# Predictions of a model fitted to DFT

Ge1 Ir9 Mn2 in P4/mmm | ML-DFT-r2SCAN | intraband plasma frequency 4.17 eV
Se8 Ti4 V1 in C2/m, neutral Ti-site vacancy, titanium chemical potential at its upper limit | ML-r2SCAN+rVV10 | formation enthalpy 3.58 eV
Rb3 S3 Sb1 in P213 | ML-r2SCAN+rVV10 (remark: without LO-TO splitting) | highest Γ-point phonon frequency 341 1/cm
P63mc BeO(10-10) on R-3m Ca2PI(0001) | ML-r2SCAN+rVV10 with HSE06 band edges | valence-band offset (film minus the substrate) -2.67 eV
Bi3 Cs4 Tl1 in Pmm2 | ML-DFT-r2SCAN | shear modulus μ 5.0 GPa
Be2Al2O5 in Pc | ML-DFT-r2SCAN | ε_elec from r2SCAN 2.95
CsKTm2Zn2Se6 in P-1, Al on Zn's site | ML-r2SCAN+rVV10 with HSE06 band edges (remark: further charges may be stable; 4f levels left out) | (0/+1) charge transition level above the VBM 2.59 eV
β-AlIn0.25Ga0.75O3–β-Al1.5In0.25Ga0.25O3 heterointerface on β-Ga2O3(010) | an ML model of a dielectric-dependent hybrid + spin-orbit coupling (remark: this method failed a lab check) | valence-band offset (first layer minus the second layer) 0.11 eV
Cs6 Fe2 O5 in C2/m | ML-DFT-HSE06 | estimated bandgap 2.66 eV
BaGeN2 in Cmce, at 300 K | ML-DFT-r2SCAN | lattice contribution to thermal conductivity in the isotopically pure limit 3.4 W/m·K
CdO–Mg0.3125Cd0.6875O heterointerface on Mg0.1875Zn0.8125O(0001) | ML-HSE06 + spin-orbit coupling (remark: this method failed a lab check) | valence-band offset (first layer minus the second layer) 0.38 eV
Ge1 N2 O4 Th1 Tm2 in Cmc21, (110) slab | ML-DFT-r2SCAN (remark: 4f levels left out) | VBM depth below vacuum 4.94 eV